Crystal	Space group	System	Theory	Remark	Result
AlP<sub>3</sub>O<sub>9</sub>	Cc, monoclinic	(010) facet	ML-r2SCAN	-	E<sub>vac</sub> − E<sub>VBM</sub> 8.61 eV
interface between Pt<sub>3</sub>Ag and a-SiO<sub>2</sub>	-	-	ML-r2SCAN	a learned potential made the glass; this method failed a lab check	WF_eff 4.41 eV
BaRhTiN	P4/nmm, tetragonal	-	ML-r2SCAN	-	shear modulus G 32.3 GPa
interface of β-AlGaO<sub>3</sub> with β-(Al<sub>x</sub>In<sub>1−x</sub>)<sub>2</sub>O<sub>3</sub> (x = 0.75), strained to β-Al<sub>0.75</sub>Ga<sub>1.25</sub>O<sub>3</sub> (010)	-	-	an ML model of a dielectric-dependent hybrid with spin–orbit coupling	this method failed a lab check	conduction band lineup (β-Al<sub>1.5</sub>In<sub>0.5</sub>O<sub>3</sub> measured from β-AlGaO<sub>3</sub>) -0.40 eV
Cu6Mn9O20	P-1	-	ML-r2SCAN+U	-	predicted bandgap energy 0.16 eV
RbPrGa<sub>9</sub>Se<sub>16</sub>	Cmmm, orthorhombic	-	ML-r2SCAN+rVV10	-	E<sub>f</sub> -0.85 eV/atom
Ge<sub>2</sub>Si<sub>2</sub>O<sub>7</sub>	C2/c, monoclinic	-	ML-r2SCAN, quasi-harmonic to first order	-	direction-averaged linear expansion coefficient α<sub>L</sub>(300 K) computed with the r2SCAN functional 3.4 10⁻⁶/K
KCsIn<sub>2</sub>TeSe<sub>3</sub>	P4/mbm, tetragonal	-	ML-r2SCAN+rVV10	-	direction-averaged phonon thermal conductivity of the isotopically pure crystal at 300 K from the Boltzmann transport equation with r2SCAN 1.06 W/mK